The neutral O vacancy (V_O) in monoclinic C₁₀H₁₇N₃O₄ (space group P2₁) (O-rich) was studied in ML-hybrid DFT (HSE06), where its formation enthalpy equals 2.72 eV.
The neutral vanadium vacancy (Vac_V) in monoclinic MgV₂O₆ (magnesium metavanadate) (space group C2/m) (V-rich) was studied in ML-DFT (r2SCAN), where its formation enthalpy equals 11.78 eV.
Within ML-DFT (r2SCAN), a neutral Zr vacancy in ZnZrN2 (space group P3m1) (Zr-rich) is found to have a formation enthalpy of 10.19 eV.
Within ML-DFT (r2SCAN), the neutral O vacancy (V_O) in monoclinic Rb₂Ta₂WSeO₁₂ (space group C2/m) (O-rich) is found to have a formation enthalpy of 1.70 eV.
The neutral Pd vacancy (V_Pd) in monoclinic PdSnGe (space group C2/m) (Pd-rich) was studied in ML-DFT (r2SCAN), where its formation enthalpy equals 1.60 eV.
Within ML-r2SCAN+rVV10, the neutral Sc vacancy (V_Sc) in triclinic Sc₃Bi₃Rh₂S₁₂ (space group P1̄) (Sc-rich) is found to have a formation enthalpy of 7.17 eV.
Within ML-DFT (r2SCAN), a neutral O vacancy in Y4In4O11 (space group P1) (O-rich) is found to have a formation enthalpy of 3.58 eV.
Within ML-DFT (r2SCAN), a neutral Ca vacancy in CaSiAs2 (space group I-42d) (Ca-rich) is found to have a formation enthalpy of 3.55 eV.
Within ML-DFT (r2SCAN), the neutral N vacancy (V_N) in triclinic ZrTaTiN₃ (space group P1) (N-rich) is found to have a formation enthalpy of 2.93 eV.
Within ML-DFT (r2SCAN), the neutral Mn vacancy (V_Mn) in monoclinic CuMn (space group C2/m) (Mn-rich) is found to have a formation enthalpy of 1.24 eV.
Within ML-DFT (r2SCAN), a neutral Pd vacancy in ScPd3 (space group R-3m) (Pd-rich) is found to have a formation enthalpy of 1.48 eV.
Within ML-DFT (r2SCAN), the neutral Al vacancy (V_Al) in triclinic BaLuAl₂BO₇ (space group P1̄) (Al-rich) is found to have a formation enthalpy of 11.81 eV.
Within ML-DFT (r2SCAN), the neutral O vacancy (V_O) in hexagonal Ti₃O (space group P6/mmm) (O-rich) is found to have a formation enthalpy of 6.17 eV.
Within ML-DFT (r2SCAN), the neutral Sc vacancy (V_Sc) in cubic ScCu₇ (space group Fm3̄m) (Sc-rich) is found to have a formation enthalpy of 1.53 eV.
Within ML-DFT (r2SCAN), the neutral Co vacancy (V_Co) in orthorhombic Co₃N (tricobalt nitride) (space group C222₁) (Co-rich) is found to have a formation enthalpy of 0.53 eV.
Within ML-DFT (r2SCAN), the neutral Ta vacancy (V_Ta) in orthorhombic Ta₃RhB₃ (space group Cmcm) (Ta-rich) is found to have a formation enthalpy of 3.49 eV.
Within ML-DFT (r2SCAN), a neutral Sc vacancy in Sc2Sn (space group Pnma) (Sc-rich) is found to have a formation enthalpy of 1.44 eV.
The neutral O vacancy (V_O) in trigonal Ga₂Fe₄O₉ (space group P3̄c1) (O-rich) was studied in ML-DFT (r2SCAN), where its formation enthalpy equals 4.06 eV.
Within ML-DFT (r2SCAN), the neutral N vacancy (V_N) in triclinic C₁₀H₈Cl₃NOS (space group P1̄) (N-rich) is found to have a formation enthalpy of 1.66 eV.
Within ML-DFT (r2SCAN), the neutral O vacancy (V_O) in hexagonal YAlO₃ (yttrium orthoaluminate) (space group P6₃/mmc) (O-rich) is found to have a formation enthalpy of 6.73 eV.
The neutral Pd vacancy (V_Pd) in cubic Cu₂RhPd (space group Fm3̄m) (Pd-rich) was studied in ML-DFT (r2SCAN), where its formation enthalpy equals 1.43 eV.
Within ML-DFT (r2SCAN), the neutral S vacancy (Vac_S) in orthorhombic Sr₂VS₄ (space group Pnma) (S-rich) is found to have a formation enthalpy of 3.13 eV.
A neutral Si vacancy in LaCu2Si2 (space group I4/mmm) (Si-rich) was studied in ML-DFT (r2SCAN), where its formation enthalpy equals 2.32 eV.
Within ML-r2SCAN+U, the neutral O vacancy (V_O) in monoclinic Mg₃Ni₃(AsO₄)₄ (space group P2₁/c) (O-rich) is found to have a formation enthalpy of 2.55 eV.
The neutral N vacancy (V_N) in cubic Sc₃GeN (space group Pm3̄m) (N-rich) was studied in ML-DFT (r2SCAN), where its formation enthalpy equals 4.45 eV.
The neutral Mg vacancy (V_Mg) in orthorhombic La₃Mg₂Au₃Ga (space group Pmm2) (Mg-rich) was studied in ML-DFT (r2SCAN), where its formation enthalpy equals 1.38 eV.
The neutral Ag vacancy (V_Ag) in monoclinic Ag₄Ge₄As₂S₁₃ (space group Cc) (Ag-rich) was studied in ML-DFT (r2SCAN), where its formation enthalpy equals 1.09 eV.
Within ML-DFT (r2SCAN), the neutral Co vacancy (V_Co) in monoclinic Co₂Pt₉Cu₉ (space group Pm) (Co-rich) is found to have a formation enthalpy of 1.18 eV.
Within ML-r2SCAN+rVV10, the neutral O vacancy (V_O) in orthorhombic Te₂SeO₇ (space group Pmn2₁) (O-rich) is found to have a formation enthalpy of 1.37 eV.
Within ML-DFT (r2SCAN), the neutral Zn vacancy (V_Zn) in tetragonal ZnSb₂ (space group P4₃2₁2) (Zn-rich) is found to have a formation enthalpy of 1.87 eV.
Within ML-DFT (r2SCAN), a neutral Zr vacancy in Zr2Zn2Sn (space group C2/m) (Zr-rich) is found to have a formation enthalpy of 2.48 eV.
Within ML-DFT (r2SCAN), the neutral Sc vacancy (V_Sc) in orthorhombic Sc₂BeC₂ (space group Ibam) (Sc-rich) is found to have a formation enthalpy of 5.35 eV.